Machine-learning estimates, not calculations

monoclinic ZrO2, complex of chlorine substituting for oxygen and a Na_i interstitial
functional: surrogate HSE06
remark: shallow levels aren't counted
ε(+4/+2) − E_V: 0.41 eV

wurtzite AlN, Hf occupying one Al site next to one Cl atom in place of a host N atom
functional: ML-HSE06
remark: shallow levels aren't counted
E(+3/+2) − E_VBM: 3.34 eV

monoclinic HfO2 [P21/c], Ca_Hf-Na_i complex
functional: surrogate HSE06
remark: shallow levels aren't counted
ε(+1/-1) above the valence band maximum: 0.96 eV

wurtzite GaN, Li_Ga-Ni_i complex
functional: ML-estimated HSE06
remark: shallow levels aren't counted
0/-1 level, VBM-referenced: 1.86 eV

θ-Al2O3, complex of Cd at an Al site and substitutional Mg on the Al sublattice
functional: estimated HSE06
remark: shallow levels aren't counted
-1/-2 level, VBM-referenced: 1.71 eV